Approximate values: calculated results with some random noise added.

Using approximate HSE, we find that the binding energy Eb (neutral pair from neutral constituents, isolated defects minus complex) for a chlorine–phosphorus defect pair (Cl_C–P_Si) in 4H-SiC (P6_3mc, hexagonal) is 2.32 eV.
For V_Ir-mediated Pt_Ir diffusion in fcc Ir, approximate r²SCAN gives the solute–vacancy pair binding energy (negative = repulsive) as 0.17 eV.
We consider monolayer BiOBr stacked on monolayer MgAl2Se4 (remark: this method failed a lab check: barrier for holes), for which the approximate r²SCAN+rVV10 with HSE06 band edges VBO (bottom layer − the top layer) is about 3.0 eV.
What does approximate r²SCAN+rVV10 with HSE06 band edges give for the CBO (top layer − the bottom layer) of monolayer PtTe2 stacked on monolayer Mo0.75W0.25S2? -0.22 eV.
The impurity segregation energy (interface minus bulk In0.25Ga0.75N) obtained with approximate r²SCAN for the Be-for-Ga or Be-for-In substitution at the heterointerface of In0.25Ga0.75N on (0001)-oriented GaN (2.85 x 10^14 cm^-2) is about 0.17 eV.
Evaluating the metastable charge-state transition level (+3/+2) under the CBM for an aluminum–carbon defect pair (Al_Zr–C_O) in ordered Hf0.5Zr0.5O2 (Pc, monoclinic, modeled as an ordered alloy) with approximate HSE gives about 2.08 eV.
The entry for a magnesium–hydrogen defect pair (Mg_Hf–H_i) in HfO2 (Pca2_1, orthorhombic) (remark: the host may rearrange around Mg_Hf–H_i(+2); a lower state of Mg_Hf–H_i(+2) may be missing; the host may rearrange around Mg_Hf–H_i(+1)) records the approximate HSE charge-state transition level (+2/+1) referenced to the VBM as about 0.11 eV.
Question: For Sr on La's site next to interstitial H in rhombohedral LaAlO3 (R-3c), what is the binding energy Eb (neutral pair from neutral constituents, isolated defects minus complex) in approximate HSE? Answer: 5.1 eV.
For B for Si in plane 4 (site 2, with 3 Ge and 1 Si as neighbours) at a contact of amorphous Ti0.33(Si,Ge)0.67 on Si0.5Ge0.5, sample 4, approximate r²SCAN (VASP, relaxed) gives the bulk-to-site segregation energy as -0.10 eV.
Approximate HSE binding energy Eb ((N_O–H_i)⁺⁴ formed from N_O⁺³ + H_i⁺¹, isolated defects minus complex) for a nitrogen–hydrogen defect pair (N_O–H_i) in ferroelectric orthorhombic HfO2: -0.3 eV.
The approximate r²SCAN value of the impurity segregation energy (interface minus bulk Si0.75Ge0.25) for Be in place of Ge or Si at the interface of Si on Si0.75Ge0.25(001) (0.83×10¹⁴ per cm²) (remark: the alloy is an ordered stand-in) is about 0.05 eV.
This section concerns a tetragonal Mo2N (001)/rhombohedral Sb2TeSe2 (0001) junction (remark: this method failed a lab check: work of separation), whose work of separation per unit area in approximate r²SCAN+rVV10 is 1.5 J m⁻².
Property: charge-state transition level (−2/−4) under the CBM; system: a vacancy–fluorine defect pair (V_In–F_i) in cubic In2O3 (remark: v_In–F_i(-2) can rearrange into a lower defect; the host may rearrange around v_In–F_i(-2); v_In–F_i(-4) may not be converged; v_In–F_i can rearrange into a lower defect; at or just beyond a band edge in HSE06); approximate HSE value: about -0.27 eV.
